Surrogate-model predictions

When a carbon interstitial paired with a potassium interstitial in quartz (SiO2) in P3221 is calculated with ML-predicted HSE06, the pair binding energy at total charge +2 is -0.6 eV. We ran surrogate HSE06 on a vacancy of Al next to interstitial N in w-AlN and found that its binding energy for v_Al(-1) + N_i(0) → v_Al–N_i(-1) is 3.51 eV. We ran surrogate HSE06 on a complex of Sn substituting for Ga and the Ga interstitial at nearest-neighbour separation in β-Ga2O3 in C2/m and found that its binding energy (attraction positive) for Sn_Ga(+1) + Ga_i(+1) → Sn_Ga–Ga_i(+2) is -0.23 eV. We ran estimated HSE on vanadium (V, which isn't a vacancy) on C's site next to interstitial F in C in Fd-3m and found that its pairing energy for Fermi level in the middle of the gap (isolated defects minus complex) is 2.02 eV. We ran ML-predicted HSE06 on an As_Ge substitution next to Te in place of one Ge atom in diamond-cubic Ge and found that its complex binding energy, As_Ge(+1) + Te_Ge(+2) + 2 e⁻ → As_Ge–Te_Ge(+1) is 0.29 eV. When interstitial Cu next to a single K interstitial in rhombohedral LaAlO3 is calculated with estimated HSE06, the binding energy (positive if they attract) (between neutral defects) is 1.06 eV. When As on Si's site next to interstitial Cr in diamond cubic Si in Fd-3m is calculated with ML-estimated HSE06, the binding energy when E_F lies at mid-gap is -0.41 eV. When Cu on Ga's site next to Li on Ga's site in cubic GaP is calculated with ML-HSE06, the binding energy of the neutral pair is 0.65 eV. When a complex of P at a site normally held by Ca and Si occupying one F site at nearest-neighbour separation in fluorite CaF2 is calculated with ML-predicted HSE06, the binding energy of the pair in charge state +2 is 3.46 eV. We ran ML-predicted HSE06 on one Al atom in place of a host In atom next to Zr at a site normally held by Ga in CuAu-I ordered InGaAs2 in P-4m2 (an ordered alloy) and found that its neutral complex dissociation energy is -0.01 eV. When the Cu_Sc-Mg_Sc pair in cubic Sc2O3 in Ia-3 is calculated with estimated HSE06, the binding energy (positive if they attract) (Fermi level at the conduction band's bottom) is -0.32 eV. When Y on the Ga sublattice and Zn substituting for Ga side by side in wurtzite GaN is calculated with ML-estimated HSE06, the binding energy evaluated at the valence band's top is 0.12 eV.